According to ML-r2SCAN, MnAg6Ga5 (Immm) has a N(EF) of 0.31 per eV per atom.

According to ML-r2SCAN, Ce2S3 (Pnma) has a N(EF) of 0.10 per eV per atom.

At the ML-r2SCAN level, Sr3Zn3Mg2 (Cmcm) shows a N(EF) of 0.68 per eV per atom.

At the ML-r2SCAN level, Pt2Rh3Fe (P4/mmm) shows a N(EF) of 1.1 per eV per atom.

At the ML-r2SCAN+rVV10 level, AuPd7BiNi4 (Imm2) shows a N(EF) of 0.7 per eV per atom.

At the ML-r2SCAN level, Y6Mg3Zn2Fe3Pd4 (P1) shows a N(EF) of 0.66 per eV per atom.

At the ML-r2SCAN level, YLa2CaTe4 (P2/m) shows a N(EF) of 0.54 per eV per atom.

According to ML-r2SCAN, PtV11 (Immm) has a N(EF) of 1.0 per eV per atom.

According to ML-r2SCAN+rVV10, PbIn2P2 (P63/mmc) has a N(EF) of 0.12 per eV per atom.

At the ML-r2SCAN level, NiLa3 (Pnma) shows a N(EF) of 1.0 per eV per atom.

At the ML-r2SCAN level, ScCaAuZn (Amm2) shows a N(EF) of 0.7 per eV per atom.

According to ML-r2SCAN, Au4Zn2MgPu3La (P63/mmc) has a N(EF) of 0.8 per eV per atom.

At the ML-r2SCAN level, CoPd (Cmmm) shows a N(EF) of 0.7 per eV per atom.

At the ML-r2SCAN level, Sr2MgAl (Amm2) shows a N(EF) of 0.69 per eV per atom.

At the ML-r2SCAN+rVV10 level, CaEr5P6 (C2/m) shows a N(EF) of 0.25 per eV per atom.

At the ML-r2SCAN+rVV10 level, Au5As2Te8 (P-3m1) shows a N(EF) of 0.45 per eV per atom.

According to ML-r2SCAN, Ga8Cu4Ba (I4/mmm) has a N(EF) of 0.27 per eV per atom.

At the ML-r2SCAN level, MnScZrC3 (Cmcm) shows a N(EF) of 0.27 per eV per atom.

At the ML-r2SCAN level, Ir3Cu2Fe3ZnMg3 (P4/nmm) shows a N(EF) of 0.36 per eV per atom.

At the ML-r2SCAN level, Ni4Mo3Mn (P4/mmm) shows a N(EF) of 0.61 per eV per atom.

At the ML-r2SCAN level, Hf3Si2 (P42/mnm) shows a N(EF) of 0.63 per eV per atom.

At the ML-r2SCAN level, Ru2Ti4Mg (P21/m) shows a N(EF) of 0.68 per eV per atom.

At the ML-r2SCAN level, AgLa2Si (Immm) shows a N(EF) of 0.8 per eV per atom.

According to ML-r2SCAN, Fe2Zn3Al3Sc5Y (P-31m) has a N(EF) of 0.61 per eV per atom.

According to ML-r2SCAN, Rh3Se3Zn2 (Pmmm) has a N(EF) of 0.37 per eV per atom.

According to ML-r2SCAN, Zr4As2PS4Br (Imm2) has a N(EF) of 0.17 per eV per atom.

At the ML-r2SCAN+rVV10 level, SrLaAu2Sb2 (P-3m1) shows a N(EF) of 0.36 per eV per atom.

According to ML-r2SCAN, AuRh2Y6 (Immm) has a N(EF) of 0.9 per eV per atom.

At the ML-r2SCAN level, Ni2Ca4Ba3P8 (I4/mmm) shows a N(EF) of 0.33 per eV per atom.

According to ML-r2SCAN, CoIrPt2 (P4/mmm) has a N(EF) of 0.9 per eV per atom.

According to ML-r2SCAN, Ca3LaY3Cu3Si3Ni (Pm) has a N(EF) of 0.49 per eV per atom.

According to ML-r2SCAN, RuMoCaP2 (I-4m2) has a N(EF) of 0.53 per eV per atom.